Estimates, from a fitted model

Columns: ML-estimated high-frequency dielectric constant; ML-estimated band gap [eV]; ML-estimated bulk modulus [gigapascals]
B0.85O0.15 (R-3m): 5.4, 3.37, 236
Li4Ho2PtS6: 5.8, 1.90, 55
Al0.71In0.29N: 4.66, 3.75, 179
DyH2FO2: 3.01, 6.50, 87
PbCu2SnS4: 9.0, 1.36, 52
TiAsTe3 (R-3): 23.7, 0.26, 39.7
Ag0.2K0.8GaS2 (I-42d): 4.24, 2.96, 29.5
CrGaAs2: 13.6, 0.71, 77